Learned estimates of DFT results for materials that may not exist (not calculations)

When Ca2O6PaY (space group Fm-3m) is calculated with ML-r2SCAN+rVV10, the modulus of rigidity (G) is 58 GPa. When melt-quenched amorphous Si0.72Sc0.28O1.86 is calculated with ML-HSE06 (remark: a learned potential made the glass), the predicted electronic band gap taking tail states into account is 5.65 eV. We ran ML-r2SCAN on LaGdO2Te (space group P3m1) and found that its r2SCAN electronic dielectric constant is 6.24. We ran ML-r2SCAN+rVV10 with HSE06 band edges on fcc Al(100)/orthorhombic Ag2BaSnSe4(001) (remark: this method failed a lab check) and found that its n-type Schottky barrier height is 0.73 eV. We ran ML-r2SCAN+rVV10 on a-Mo93Si7 (density 2.103 g/cm³) (remark: a learned potential made the glass) and found that its Young's modulus E is 184 GPa. We ran ML-r2SCAN+rVV10 on F-43m GaP(110) on R-3c InF3(0001) (remark: this method failed a lab check) and found that its work of separation (WoS) is 0.76 J/m^2. When O6PtSc2Zr (space group C2/m) is calculated with ML-r2SCAN, the ΔHf is -3.03 eV per atom. When a LaPd3 contact on Si(110) is calculated with ML-r2SCAN with HSE06 band edges (remark: this method failed a lab check), the n-type Schottky barrier height is 0.59 eV. We ran an ML model of a dielectric-dependent hybrid+SOC on the β-Al0.5In0.25Ga1.25O3/β-Al1.5In0.25Ga0.25O3 interface, pseudomorphic on β-ScLa0.25Lu0.75O3(−201) (remark: this method failed a lab check) and found that its Ev(first layer) - Ev(second layer) is 0.38 eV. When As2Mn5O12S11 (space group P2_1/c) is calculated with ML-r2SCAN+U and HSE06, the static εr is 7.0. When Br8CrCsS2 (space group C222) is calculated with ML-r2SCAN+U, the predicted bandgap energy is 1.66 eV. We ran an ML model of the study of a defect (r2SCAN+rVV10, against HSE06's band edges) on Hf_Ba in Ba5Hf3Se15Zr2 (space group P6_3cm) (remark: further charges may be stable) and found that its E_f(defect) at EF = (EV + EC)/2 for the most favorable chemical potentials is 0.78 eV.